A fitted model's guesses (not calculations)

When SnTe₂GeSe₃S [P1] is calculated with ML-HSE06 hybrid DFT, the electronic permittivity is 9.

We ran ML-r2SCAN meta-GGA on YF₂Sn₂ [P2₁/m] and found that its shear modulus is 20 GPa.